Machine-learning estimates, not calculations

crystal, method, remark, ideal work of separation [J/m²]
α-V2C(110) on top of tetragonal ZrSiS(001), ML-estimated r2SCAN+rVV10, -, 2.57
trigonal BaMg2As2(0001) on top of trigonal MgBr2(0001), ML-estimated r2SCAN+rVV10, -, 0.24
monoclinic Ta2Se3(10-1) on top of cubic TiIr3(100), ML-estimated r2SCAN+rVV10, -, 2.08
cementite-type Cr3C(010) on top of rhombohedral NaHF2(01-12), ML-estimated r2SCAN+rVV10, this method failed a lab check: work of separation, 0.83